Surrogate-model predictions

ScBO3(10-11) (R-3c) deposited on CuI(110) (F-43m) by estimated r2SCAN+rVV10 -> ideal work of separation 0.26 J/m^2
ZrTe(10-10) (P-6m2) deposited on Lu(10-10) (P6_3/mmc) by estimated r2SCAN+rVV10 -> ideal work of separation 1.91 J/m^2